Approximate values: calculated results with some random noise added.

Approximate r2SCAN | Bi3Zr on amorphous HfO2 (remark: a learned potential made the glass) | unrelaxed work of separation | about 0.58 J/m²
The approximate r2SCAN+rVV10 result for the unrelaxed work of separation of monolayer HfS2 on Ca2N is 1.9 J/m².
Next is crystalline HfTaC2 on amorphous Al2O3 (remark: a learned potential made the glass), where approximate r2SCAN puts the unrelaxed work of separation at 1.63 J/m².
For a film of crystalline WC on HfO2, interfacial oxygen 4.5 nm⁻² (remark: a learned potential made the glass), we find the approximate r2SCAN unrelaxed work of separation to be 3.7 J/m².
The approximate r2SCAN+rVV10 value of the unrelaxed work of separation for the Al(111)/single-layer ZrNCl junction is 0.91 J/m².
Note on the Mo(110)/single-layer MoSi2N4 junction: unrelaxed work of separation with approximate r2SCAN+rVV10 is 1.01 J/m².
For the Cr(100)/single-layer SnSe2 junction (remark: the sheet didn't stay whole), approximate r2SCAN+rVV10 gives the unrelaxed work of separation as 6.58 J/m².
Approximate r2SCAN | Ir3In on amorphous HfO2 (remark: a learned potential made the glass) | unrelaxed work of separation | about 1.39 J/m²
Question: For the WSi2(110)/single-layer h-BN junction, what is the unrelaxed work of separation in approximate r2SCAN+rVV10? Answer: about 0.27 J/m².
The approximate r2SCAN data give the unrelaxed work of separation for a film of crystalline IrMo on Al2O3, interfacial oxygen 2 nm⁻² (remark: a learned potential made the glass) as 2.13 J/m².
